Formula  Functional  Remark  Unrelaxed Wad [J m⁻²]
crystalline SiTiC2 on amorphous HfO2  ML-DFT (r2SCAN)  a learned potential made the glass  2.50
crystalline W3HfC4 on amorphous ZrO2  ML-DFT (r2SCAN)  a learned potential made the glass  2.06
crystalline Ru3NbC4/Al2O3  ML-DFT (r2SCAN)  a learned potential made the glass  1.21
LaTi on amorphous Al2O3 with 2 O/nm² between them  ML-DFT (r2SCAN)  a learned potential made the glass  3.23
Ta3Be/ZrO2  ML-DFT (r2SCAN)  a learned potential made the glass  3.69
Co3Ti/Al2O3  ML-DFT (r2SCAN)  a learned potential made the glass  2.36
largely disordered LuTi on amorphous HfO2 with 7 O/nm² between them  ML-DFT (r2SCAN)  a learned potential made the glass  3.87
crystalline Ir3Ru/HfO2  ML-DFT (r2SCAN)  a learned potential made the glass  1.47
crystalline MoHf/ZrO2  ML-DFT (r2SCAN)  a learned potential made the glass  4.14
largely disordered LaTc/HfO2, with 4.5 interfacial O atoms per nm²  ML-DFT (r2SCAN)  a learned potential made the glass  3.40
Ir3Pt/HfSiO4  ML-DFT (r2SCAN)  a learned potential made the glass  0.83
Cd on amorphous HfO2  ML-DFT (r2SCAN)  a learned potential made the glass  0.47